Estimates from a network trained on simulations for known or invented materials (not simulated directly).

Calculations on Ge/Si0.21875Ge0.75Sn0.03125 on AlAs0.875Sb0.125(001) with ML-HSE06 + SOC (remark: this method failed a lab check) yield an electron barrier from the first layer into the second of 0.05 eV. With ML-HSE06 + SOC, we obtain for the interface of In0.125Ga0.875As0.625Sb0.375 with In0.6875Ga0.3125As0.5625P0.4375 grown on InP0.875Sb0.125(001) (remark: this method failed a lab check) an electron barrier from the first layer into the second of -0.14 eV. Calculations on the interface of CdMgTe (62.5% Cd) with GaAsSb (81.25% Sb) grown on CdTe(001) with ML-HSE06 + SOC (remark: this method failed a lab check) yield an electron barrier from the first layer into the second of -0.89 eV. With ML-HSE06 + SOC, we obtain for the interface of InAlAs (50% In) with AlAsSb (43.75% Sb) grown on Al0.875Ga0.125As0.4375Sb0.5625(001) (remark: this method failed a lab check) an electron barrier from the first layer into the second of 0.36 eV. With ML-HSE06 + SOC, we obtain for CdS0.25Se0.75/GaAs0.1875Sb0.8125 on GaSb(001) (remark: this method failed a lab check) an electron barrier from the first layer into the second of 0.39 eV. With ML-HSE06 + SOC, we obtain for the interface of Cd0.1875Mg0.8125S0.6875Te0.3125 with In0.0625Ga0.9375As0.4375Sb0.5625 grown on InP(001) (remark: this method failed a lab check) an electron barrier from the first layer into the second of -0.41 eV. With ML-HSE06 + SOC, we obtain for the interface of In0.125Al0.4375Ga0.4375N with ZnO grown on ZnO(0001) (remark: this method failed a lab check) an electron barrier from the first layer into the second of -0.49 eV. With ML-HSE06 + SOC, we obtain for the interface of Si0.59375Ge0.28125Sn0.125 with SiGe (78.125% Ge) grown on GaAs(110) (remark: this method failed a lab check) an electron barrier from the first layer into the second of 0.18 eV. With ML-HSE06 + SOC, we obtain for Al0.6875Ga0.3125As/In0.25Al0.75As0.75P0.25 on InAs(110) (remark: this method failed a lab check) an electron barrier from the first layer into the second of 0.12 eV. With ML-HSE06 + SOC, we obtain for the interface of Ge with InGaAs (37.5% In) grown on InP(001) (remark: this method failed a lab check) an electron barrier from the first layer into the second of -0.11 eV. With ML-HSE06 + SOC, we obtain for the interface of SiGe (25% Ge) with SiGe (56.25% Ge) grown on GaAs(110) (remark: this method failed a lab check) an electron barrier from the first layer into the second of 0.20 eV. Calculations on CdS/InAs0.375P0.625 on GaAs(001) with ML-HSE06 + SOC (remark: this method failed a lab check) yield an electron barrier from the first layer into the second of 0.20 eV. Calculations on In0.125Ga0.875As/Hg0.625Cd0.375S0.875Se0.125 on InP(001) with ML-HSE06 + SOC (remark: this method failed a lab check) yield an electron barrier from the first layer into the second of -0.62 eV. With ML-HSE06 + SOC, we obtain for Ge/Si0.375Ge0.625 on Ge0.875Sn0.125(001) (remark: this method failed a lab check) an electron barrier from the first layer into the second of -0.17 eV. Calculations on the interface of InAlAs (56.25% In) with AlAsP (31.25% P) grown on GaAs(001) with ML-HSE06 + SOC (remark: this method failed a lab check) yield an electron barrier from the first layer into the second of -0.06 eV. With ML-HSE06 + SOC, we obtain for the interface of In0.5Ga0.5As0.8125P0.1875 with InAlAs (68.75% In) grown on InP(001) (remark: this method failed a lab check) an electron barrier from the first layer into the second of 0.16 eV. With ML-HSE06 + SOC, we obtain for the interface of AlGaSb (18.75% Al) with InAs grown on GaSb(001) (remark: this method failed a lab check) an electron barrier from the first layer into the second of -1.04 eV. With ML-HSE06 + SOC, we obtain for In0.1875Ga0.8125Sb/Al0.9375Ga0.0625As0.3125Sb0.6875 on InAs(001) (remark: this method failed a lab check) an electron barrier from the first layer into the second of 0.32 eV. Calculations on the interface of InGaAs (50% In) with AlSb grown on GaSb(110) with ML-HSE06 + SOC (remark: this method failed a lab check) yield an electron barrier from the first layer into the second of 1.45 eV. With ML-HSE06 + SOC, we obtain for the interface of GaAsSb (43.75% Sb) with InP grown on GaAs0.375P0.625(001) (remark: this method failed a lab check) an electron barrier from the first layer into the second of -0.26 eV. Calculations on the interface of GaAs with Cd0.75Mg0.25S0.5Se0.5 grown on InP(001) with ML-HSE06 + SOC (remark: this method failed a lab check) yield an electron barrier from the first layer into the second of -0.02 eV. With ML-HSE06 + SOC, we obtain for AlAs0.6875Sb0.3125/In0.4375Al0.5625Sb on GaAs(001) (remark: this method failed a lab check) an electron barrier from the first layer into the second of -0.08 eV. With ML-HSE06 + SOC, we obtain for the interface of In0.75Al0.25As0.4375P0.5625 with InAlAs (68.75% In) grown on Zn0.625Cd0.375Se(001) (remark: this method failed a lab check) an electron barrier from the first layer into the second of -0.16 eV. With ML-HSE06 + SOC, we obtain for the interface of In0.75Al0.125Ga0.125As with In0.125Ga0.875As0.625Sb0.375 grown on Ge(001) (remark: this method failed a lab check) an electron barrier from the first layer into the second of 0.39 eV.